Estimated by a model fitted to DFT

## orthorhombic PtGe(001) with a body-centered cubic W(111) overlayer
estimated r2SCAN+rVV10 results
work of separation W$_{sep}$: 3.79 J m⁻²

## TiO$_{2}$(101) (I4$_{1}$/amd) with a monoclinic Pd$_{7}$Se$_{2}$(001) overlayer
estimated r2SCAN+rVV10 results
remark: this method failed a lab check: work of separation
work of separation W$_{sep}$: 0.69 J m⁻²

## rhombohedral LaAlO$_{3}$(10-14) with a rhombohedral NdAlO$_{3}$(10-14) overlayer
estimated r2SCAN+rVV10 results
work of separation W$_{sep}$: 3.68 J m⁻²

## P6222 NbSi2(0001) on R3m InSe(0001)
estimated r2SCAN+rVV10 results
remark: this method failed a lab check: work of separation
work of separation W$_{sep}$: 0.74 J m⁻²

## orthorhombic CoGe$_{2}$(110) with a hexagonal MoC(10-10) overlayer
estimated r2SCAN+rVV10 results
work of separation W$_{sep}$: 3.71 J m⁻²

## P41212 Ti5Si4(101) on Fm-3m KBr(110)
estimated r2SCAN+rVV10 results
remark: this method failed a lab check: work of separation
work of separation W$_{sep}$: 0.68 J m⁻²

## orthorhombic BaB$_{2}$Se$_{6}$(001) with a MgCu2-type NdPt$_{2}$(110) overlayer
estimated r2SCAN+rVV10 results
remark: this method failed a lab check: work of separation
work of separation W$_{sep}$: 1.53 J m⁻²

## hexagonal Co(0001) with a hexagonal Nb$_{4}$AlC$_{3}$(0001) overlayer
estimated r2SCAN+rVV10 results
work of separation W$_{sep}$: 4.65 J m⁻²